The numbers that follow are not calculations or measurements: all are machine-learned estimates of what the specified method would give. Some random noise has been added.

With the ML-predicted r2SCAN functional, the segregation energy (dopant energy at the best interface site minus that inside the semiconductor) for one Al atom in place of a host Si atom where Hf2Ga (relaxed from COD 1524524) meets SiGe(001) (remark: an idealized interface) works out to about -0.53 eV.
The ML-predicted r2SCAN prediction for the interfacial dopant segregation energy of an interstitial B atom at the Ge(111) face beneath a layer of Cr (bcc) (remark: an idealized interface) is about -3.39 eV.
For an interstitial Cu atom at the interface that Si(001) forms with BaGe6 (relaxed from COD 4341768) (remark: an idealized interface), the segregation energy (best interface site versus semiconductor bulk, negative values favour pile-up) expected from ML-predicted r2SCAN is -1.9 eV.
Entry for the Sb-on-Si substitution in the interfacial region of Pt2Sn3/Si(111) (remark: an idealized interface): ML-predicted r2SCAN segregation energy (negative when the best interface site is more stable than a site inside the semiconductor) = -1.1 eV.
The ML-predicted r2SCAN functional places the bulk-to-interface transfer energy (dopant energy at the best interface site minus that in the semiconductor) for the Fe interstitial where YGe meets SiGe(001) (remark: an idealized interface) at -1.79 eV.
With exchange and correlation described by ML-predicted r2SCAN, the segregation energy (dopant energy at the best interface site minus that inside the semiconductor) for an extra Fe atom between lattice sites where Ta2AlC meets Si(111) (remark: an idealized interface) is -2.5 eV.
The entry for the amorphous Ca0.8Ge0.2O1.2/SiGe(001) interface with an extra Ni atom between lattice sites (remark: an idealized interface; a learned potential made the glass) records the ML-predicted r2SCAN interface segregation energy (lowest-energy interface site minus semiconductor bulk site) as 0.2 eV.
We report the ML-predicted r2SCAN bulk-to-interface transfer energy (dopant energy at the best interface site minus that in the semiconductor) for the Ru interstitial where Er3Si5 meets Ge(001) (remark: an idealized interface) as -2.3 eV.
When the W interstitial at the Yb/Si(001) interface (remark: an idealized interface) is treated with ML-predicted r2SCAN, the interfacial dopant segregation energy is -1.1 eV.
The value we adopt for the ML-predicted r2SCAN bulk-to-interface transfer energy (dopant energy at the best interface site minus that in the semiconductor) of Sb substituting for Si at the interface that Si(001) forms with amorphous Nb2O5 (remark: an idealized interface; a learned potential made the glass) is -0.55 eV.
[ML-predicted r2SCAN] The interfacial segregation energy (energy at the preferred interface site, taking the semiconductor interior as zero) for the Y3Si5/SiGe(001) interface with substitutional P on the Si site (remark: an idealized interface) is -0.7 eV.
[ML-predicted r2SCAN] The solute segregation energy (energy with the dopant at its preferred interface site less that with it in the semiconductor) for the Be-on-Si substitution sitting between the Hf3Si2 film and the Si(001) surface (remark: an idealized interface) is about -2.5 eV.
